Formula & Symmetry & Case & Method & Result \\
\hline
orthorhombic BaLaZn4Cu3Pd3 & Cmmm & - & ML-optB86b-vdW & formation energy from the elements -0.39 eV per atom \\
orthorhombic Sc4HgS2 & Cmcm & (010) facet & ML-r2SCAN+rVV10 & vacuum work function 3.35 eV \\